Estimated by a model fitted to DFT

Task: estimate the estimated HSE06 hybrid DFT result for S on O's site next to interstitial K in monoclinic ZrO2 [P21/c].
Answer: binding energy (positive if they attract) (S_O(+4) + K_i(+1) → S_O–K_i(+5)) -0.35 eV

Q: What does surrogate HSE06 hybrid DFT give for the Nb-Be pair (Nb_Mg–Be_i) in MgO?
A: The binding energy (positive if they attract) (Nb_Mg(+1) + Be_i(+2) → Nb_Mg–Be_i(+3)) is -0.64 eV.

Task: estimate the ML-estimated HSE06 hybrid DFT result for F on O's site next to interstitial N in HfZrO4 [Pc] (an ordered alloy).
Answer: binding energy (positive if they attract) (F_O(-1) + N_i(-1) → F_O–N_i(-2)) 0.95 eV

Q: What does estimated HSE06 hybrid DFT give for I on O's site next to Sc on Hf's site in HfO2 [Pca21]?
A: The binding energy (positive if they attract) (I_O(+3) + Sc_Hf(-1) → I_O–Sc_Hf(+2)) is 1.28 eV.

Task: estimate the surrogate HSE06 hybrid DFT result for the P-K pair (P_Si–K_i) in Si.
Answer: binding energy (positive if they attract) (P_Si(+1) + K_i(+1) + 2 e⁻ → P_Si–K_i(0)) 0.08 eV

Q: What does surrogate HSE06 hybrid DFT give for the Ge-Si pair (Ge_Si–Si_i) in beta-Si3N4 [P63/m]?
A: The binding energy (positive if they attract) (Ge_Si(0) + Si_i(-1) → Ge_Si–Si_i(-1)) is 1.59 eV.

Q: What does surrogate HSE06 hybrid DFT give for the Lu-O pair (Lu_C–O_C) in 3C-SiC [F-43m]?
A: The binding energy (positive if they attract) (Lu_C(+1) + O_C(+2) → Lu_C–O_C(+3)) is 0.43 eV.

Q: What does surrogate HSE06 hybrid DFT give for the Ag-O pair (Ag_Ca–O_F) in fluorite CaF2?
A: The binding energy (positive if they attract) (Ag_Ca(-1) + O_F(0) → Ag_Ca–O_F(-1)) is 0.57 eV.

Q: What does surrogate HSE06 hybrid DFT give for the Ca-Li pair (Ca_Al–Li_i) in AlN?
A: The binding energy (positive if they attract) (between neutral defects) is 5.43 eV.

Q: What does ML-estimated HSE06 hybrid DFT give for Ta on Al's site next to a vacancy of Al in zinc-blende AlAs [F-43m]?
A: The binding energy (positive if they attract) (Ta_Al(+1) + v_Al(-1) → Ta_Al–v_Al(0)) is 1.45 eV.

Task: estimate the estimated HSE06 hybrid DFT result for the C-Mg pair (C_N–Mg_Si) in Si2N2O [Cmc21].
Answer: binding energy (positive if they attract) (C_N(0) + Mg_Si(+1) → C_N–Mg_Si(+1)) 1.53 eV

Q: What does estimated HSE06 hybrid DFT give for Re on Si's site next to Zn on Si's site in α-quartz SiO2 [P3221]?
A: The binding energy (positive if they attract) (Re_Si(+2) + Zn_Si(-1) → Re_Si–Zn_Si(+1)) is 2.88 eV.

Q: What does estimated HSE06 hybrid DFT give for the P-C pair (P_Ge–C_i) in Ge?
A: The binding energy (positive if they attract) (Fermi level at the conduction band's bottom) is 1 eV.

Q: What does surrogate HSE06 hybrid DFT give for the Lu-H pair (Lu_Al–H_i) in theta-Al2O3?
A: The binding energy (positive if they attract) (Lu_Al(0) + H_i(+1) → Lu_Al–H_i(+1)) is 0.2 eV.

Task: estimate the surrogate HSE06 hybrid DFT result for the vacancy-Li pair (V_C–Li_i) in cubic diamond (C).
Answer: binding energy (positive if they attract) (v_C(-1) + Li_i(0) → v_C–Li_i(-1)) 6.8 eV

Q: What does ML-estimated HSE06 hybrid DFT give for the Fe-Cl pair (Fe_Ga–Cl_i) in GaAs?
A: The binding energy (positive if they attract) (Fe_Ga(-1) + Cl_i(0) → Fe_Ga–Cl_i(-1)) is 0.55 eV.

Task: estimate the surrogate HSE06 hybrid DFT result for the C-Ni pair (C_i–Ni_i) in rutile TiO2 [P42/mnm].
Answer: binding energy (positive if they attract) (C_i(+1) + Ni_i(+1) → C_i–Ni_i(+2)) 0.31 eV

Task: estimate the surrogate HSE06 hybrid DFT result for the As-Hf pair (As_O–Hf_Y) in C-type Y2O3.
Answer: binding energy (positive if they attract) (As_O(-1) + Hf_Y(-1) → As_O–Hf_Y(-2)) 0.61 eV

Q: What does ML-estimated HSE06 hybrid DFT give for the N-Y pair (N_P–Y_Ga) in GaP?
A: The binding energy (positive if they attract) (N_P(0) + Y_Ga(0) → N_P–Y_Ga(0)) is 0.61 eV.

Q: What does ML-estimated HSE06 hybrid DFT give for the B-Zn pair (B_Ti–Zn_Sr) in antiferrodistortive SrTiO3?
A: The binding energy (positive if they attract) (Fermi level at the host's own trapped hole's level) is 0.42 eV.

Q: What does ML-HSE06 hybrid DFT give for Cd on Ga's site next to Sc on Ga's site in beta-Ga2O3 [C2/m]?
A: The binding energy (positive if they attract) (Cd_Ga(+1) + Sc_Ga(0) → Cd_Ga–Sc_Ga(+1)) is 0.07 eV.

Q: What does estimated HSE06 hybrid DFT give for La on In's site next to interstitial O in zinc-blende InP [F-43m]?
A: The binding energy (positive if they attract) (La_In(0) + O_i(0) → La_In–O_i(0)) is 0.27 eV.

Q: What does ML-HSE06 hybrid DFT give for the O-Te pair (O_Si–Te_O) in zircon-type HfSiO4?
A: The binding energy (positive if they attract) (O_Si(-4) + Te_O(0) → O_Si–Te_O(-4)) is 2.84 eV.

Task: estimate the ML-predicted HSE06 hybrid DFT result for the Al-vacancy pair (Al_Zn–V_Te) in ZnTe.
Answer: binding energy (positive if they attract) (between neutral defects) 0.16 eV